Estimated by a model fitted to DFT

- high-temperature BaSiO₃ (001) with a trigonal MgO₂H₂ (0001) overlayer: ML-estimated r2SCAN+rVV10 W_sep 0.71 J m⁻²
- hexagonal ScB₂ (11-20) with a CrB-type NiB (010) overlayer: ML-estimated r2SCAN+rVV10 W_sep 3.3 J m⁻²
- P4/mbm YB4(001) on Pm-3m Ni3Si(110): ML-estimated r2SCAN+rVV10 W_sep 4.31 J m⁻²
- Sr (001) on NbSi₂ (0001): ML-estimated r2SCAN+rVV10 (remark: this method has passed no lab check, and failed one on pairs that react) W_sep 1.76 J m⁻²
- P-62m Pt2Ge(10-10) on P213 RuGe(110): ML-estimated r2SCAN+rVV10 (remark: this method failed a lab check: work of separation) W_sep 2.92 J m⁻²
- Cmcm TiSi2(010) on Pbam Bi2Al4O9(001): ML-estimated r2SCAN+rVV10 (remark: this method failed a lab check: work of separation) W_sep 1.35 J m⁻²
- hexagonal LiPd (0001) with a hexagonal CuS (0001) overlayer: ML-estimated r2SCAN+rVV10 W_sep 2.75 J m⁻²
- P6/mmm SrPd5(0001) on P63/mmc Nb2GaC(0001): ML-estimated r2SCAN+rVV10 W_sep 5.28 J m⁻²
- orthorhombic Sn₂S₃ (001) with a L12 Ni₃Si (110) overlayer: ML-estimated r2SCAN+rVV10 (remark: this method failed a lab check: work of separation) W_sep 2.2 J m⁻²
- face-centered cubic Au (110) with a body-centered cubic Li (111) overlayer: ML-estimated r2SCAN+rVV10 W_sep 3.09 J m⁻²
- hexagonal C (0001) with a tetragonal Hf₅Te₄ (110) overlayer: ML-estimated r2SCAN+rVV10 W_sep 0.38 J m⁻²
- Pcca BiGaO3(001) on P63mc ZnO(11-20): ML-estimated r2SCAN+rVV10 W_sep 1.46 J m⁻²
- Fm-3m LiH(100) on P-4m2 AlInAs2(001) [zincblende (100)]: ML-estimated r2SCAN+rVV10 W_sep 0.54 J m⁻²
- Re (0001) on Mg-terminated KMgF₃ (001): ML-estimated r2SCAN+rVV10 (remark: this method failed a lab check: a work of adhesion's change between two substrates) W_sep 0.54 J m⁻²
- cubic CoSi₂ (111) with a B2 ThTe (111) overlayer: ML-estimated r2SCAN+rVV10 W_sep 2.63 J m⁻²
- trirutile-type MgTa₂O₆ (100) with a tetragonal Ca₄Sb₂O (001) overlayer: ML-estimated r2SCAN+rVV10 W_sep 0.89 J m⁻²
- hexagonal LaGa₂ (10-11) with a CsCl-type TiTc (100) overlayer: ML-estimated r2SCAN+rVV10 W_sep 3.32 J m⁻²
- tetragonal Hf₃Si₂ (100) with a hexagonal AuSn (10-11) overlayer: ML-estimated r2SCAN+rVV10 W_sep 2.75 J m⁻²
- rhombohedral CuInO₂ (01-12) with an orthorhombic Y₃Ge₅ (001) overlayer: ML-estimated r2SCAN+rVV10 (remark: this method failed a lab check: work of separation) W_sep 1.17 J m⁻²
- Pm-3m FeCo(110) on R-3m KYS2(10-14): ML-estimated r2SCAN+rVV10 (remark: this method failed a lab check: work of separation) W_sep 1.15 J m⁻²
- rhombohedral Bi (01-12) with a tetragonal Fe₂B (211) overlayer: ML-estimated r2SCAN+rVV10 W_sep 2.01 J m⁻²
- Ce (111) on Mo₂N (001): ML-estimated r2SCAN+rVV10 (remark: this method has passed no lab check, and failed one on pairs that react) W_sep 3.22 J m⁻²
- Hf (0001) on CaMoO₄ (001): ML-estimated r2SCAN+rVV10 (remark: this method failed a lab check: a work of adhesion's change between two substrates) W_sep 2.91 J m⁻²
- Ibam SiSe2(110) on I4/mmm Ba2ZrO4(001): ML-estimated r2SCAN+rVV10 W_sep 0.25 J m⁻²
- rhombohedral AlF₃ (10-11) with a SiO₂ (101) (P4₁2₁2) overlayer: ML-estimated r2SCAN+rVV10 W_sep 2.34 J m⁻²
- cubic TiIr₃ (111) with a β-Ta₂N (0001) overlayer: ML-estimated r2SCAN+rVV10 W_sep 6.17 J m⁻²
- cubic Mo₃Ga (110) with a face-centered cubic Th (100) overlayer: ML-estimated r2SCAN+rVV10 W_sep 3.82 J m⁻²
- monoclinic Cu₆Sn₅ (100) with a monoclinic TaTe₂ (20-1) overlayer: ML-estimated r2SCAN+rVV10 W_sep 0.71 J m⁻²
- TiSi₂ (010) (Fddd) with a cubic Laves phase MgCu₂ (111) overlayer: ML-estimated r2SCAN+rVV10 W_sep 3.31 J m⁻²
- rhombohedral CaUO₄ (01-12) with a face-centered cubic Pd (100) overlayer: ML-estimated r2SCAN+rVV10 (remark: this method failed a lab check: work of separation) W_sep 1.25 J m⁻²
- I4/mcm Mo2B(101) on P-3m1 PtTe2(0001): ML-estimated r2SCAN+rVV10 W_sep 2.15 J m⁻²
- rock-salt ThGe (100) with a bct In (001) overlayer: ML-estimated r2SCAN+rVV10 W_sep 1.36 J m⁻²